Compound, Space group, Theory, Density of states at the Fermi energy [per eV per atom]
Pd7Y, "Fm-3m, #225", ML-DFT-r2SCAN, 1.0
Ge3LaNi, "I4mm, #107", ML-DFT-r2SCAN, 0.25
ZnSn4, I41/acd, ML-DFT-r2SCAN, 0.44
MgPt3Ga2, C2/m, ML-DFT-r2SCAN, 0.24
Al7Rh5Sc6, "P63/mcm, #193", ML-DFT-r2SCAN, 0.54
BaS8Ti5, "I-4, #82", ML-r2SCAN+rVV10, 0.38
ZrRhPdGa, F-43m, ML-DFT-r2SCAN, 0.63
V3Se4As2, P-6m2, ML-r2SCAN+rVV10, 0.19
CoSn6Te2, "Cmmm, #65", ML-r2SCAN+rVV10, 0.34
AlSiTeY, "P-3m1, #164", ML-r2SCAN+rVV10, 0.17
Ti2PNb2, R-3m, ML-r2SCAN+rVV10, 0.8
Hf3NbGa2, P-3m1, ML-DFT-r2SCAN, 0.7
La3MoN, "P4/mbm, #127", ML-r2SCAN+rVV10, 0.67
Ba9BiP2Pd3, P-6m2, ML-r2SCAN+rVV10, 0.46
Ti3Sn5, Pnma, ML-DFT-r2SCAN, 0.47
Al15Er4Sc, "R-3m, #166", ML-DFT-r2SCAN, 0.28
Cr2S6V, "P-1, #2", ML-r2SCAN+rVV10, 0.27
CuHfS4Ti, "Imma, #74", ML-DFT-r2SCAN, 0.37
IrSe, "Pmmm, #47", ML-DFT-r2SCAN, 0.52
FZr2, "P-3m1, #164", ML-DFT-r2SCAN, 0.48
Mg6Sc5Zr, "Cmmm, #65", ML-DFT-r2SCAN, 0.9
Ba2BiMg2, "P21/m, #11", ML-DFT-r2SCAN, 0.41
CoRh3Al10, P63/mmc, ML-DFT-r2SCAN, 0.18
Cu2GaSc2, "Cmmm, #65", ML-DFT-r2SCAN, 0.67